Machine-learning estimates, not calculations

orthorhombic Cu3Al(021)/cubic YSe(100) stack by surrogate r²SCAN+rVV10 => interfacial work of separation 1.9 J m-2
RuAl(110)/V2C(111) stack by surrogate r²SCAN+rVV10 (remark: this method has passed no lab check, and failed one on pairs that react) => interfacial work of separation 3.9 J m-2
hexagonal InGaO3(0001)/trigonal Ba5Nb4O15(0001) stack by surrogate r²SCAN+rVV10 => interfacial work of separation 0.6 J m-2
orthorhombic ScGe(111)/orthorhombic Ru2Si(010) stack by surrogate r²SCAN+rVV10 => interfacial work of separation 3.2 J m-2